Estimates for ideal, clean interfaces

film of ZrW<sub>2</sub>(111) (Fd-3m) on KMgF<sub>3</sub>(100) (Pm-3m)
functional: surrogate r2SCAN+rVV10
remark: this method failed a lab check: work of separation
work of separation (WoS): 1.03 J/m²

P3121 IrGe4(10-10) on Fm-3m K2O(111)
functional: surrogate r2SCAN+rVV10
remark: this method failed a lab check: work of separation
work of separation (WoS): 0.73 J/m²

film of AgScSe<sub>2</sub>(0001) (P-3m1) on BP(111)B (F-43m)
functional: surrogate r2SCAN+rVV10
work of separation (WoS): 1.19 J/m²

film of Co(10-11) (P6<sub>3</sub>/mmc) on GaSb(110) (F-43m)
functional: surrogate r2SCAN+rVV10
remark: this method failed a lab check: work of separation
work of separation (WoS): 2.13 J/m²

film of NdS(100) (Fm-3m) on MoP(0001) (P-6m2)
functional: surrogate r2SCAN+rVV10
work of separation (WoS): 2.57 J/m²

Im-3m Na(100) on Fm-3m Co2MnGa(110)
functional: surrogate r2SCAN+rVV10
work of separation (WoS): 1.27 J/m²

F-43m InSb(100) on P42/mnm ZnF2(100)
functional: surrogate r2SCAN+rVV10
work of separation (WoS): 0.52 J/m²

film of Ca(100) (Fm-3m) on LaN(100) (Fm-3m)
functional: surrogate r2SCAN+rVV10
remark: this method failed a lab check: work of separation
work of separation (WoS): 1.29 J/m²

film of Fe(110) (Im-3m) on InSe(0001) (R3m)
functional: surrogate r2SCAN+rVV10
remark: this method failed a lab check: work of separation
work of separation (WoS): 1.09 J/m²

film of AlGaN<sub>2</sub>(100) (Pmc2<sub>1</sub>) [wurtzite (11-20)] on Ca<sub>2</sub>GeO<sub>4</sub>(010) (Pnma)
functional: surrogate r2SCAN+rVV10
work of separation (WoS): 1.65 J/m²

P63/mmc Nb2AlC(0001) on Pm-3m Ti3InN(111)
functional: surrogate r2SCAN+rVV10
work of separation (WoS): 5.21 J/m²

R-3m KNdS2(10-14) on P63/mmc AgAlO2(10-10)
functional: surrogate r2SCAN+rVV10
work of separation (WoS): 0.73 J/m²

film of Ac(111) (Fm-3m) on SmRh(110) (Pm-3m)
functional: surrogate r2SCAN+rVV10
work of separation (WoS): 2.2 J/m²

Fm-3m Al(100) on Pm-3m SrHg(110)
functional: surrogate r2SCAN+rVV10
work of separation (WoS): 1.62 J/m²

I4/mmm Gd2BiO2(001) on Fm-3m CaO(100)
functional: surrogate r2SCAN+rVV10
remark: this method failed a lab check: work of separation
work of separation (WoS): 0.77 J/m²

film of Cu<sub>2</sub>CdSnTe<sub>4</sub>(001) (I-42m) on ZnIn<sub>2</sub>Te<sub>4</sub>(001) (I-4)
functional: surrogate r2SCAN+rVV10
work of separation (WoS): 0.94 J/m²